formula & symmetry & method & plasma energy ħω_p [eV] \\
\hline
MnSbSe4 & C2/m & ML-r2SCAN & 2.23 \\
intermetallic Mg$_{2}$Al$_{3}$Ga$_{8}$Co$_{11}$ & Pmmn & ML-r2SCAN & 2.77 \\
intermetallic Pr$_{3}$Au$_{3}$Al & C2/m & ML-r2SCAN & 2.67 \\
intermetallic Y$_{5}$Fe & C2/m & ML-r2SCAN & 1.79 \\
intermetallic BaMn$_{2}$ZnMg & Imm2 & ML-r2SCAN & 2.46 \\
magnesium copper phosphide Mg$_{3}$Cu$_{4}$P$_{4}$ & P-3 & ML-r2SCAN & 2.94 \\
intermetallic Ti$_{20}$Zn$_{3}$GaFe$_{16}$ & Pmmn & ML-r2SCAN & 2.65 \\
Hf2TcAl & P-31m & ML-r2SCAN & 2.91 \\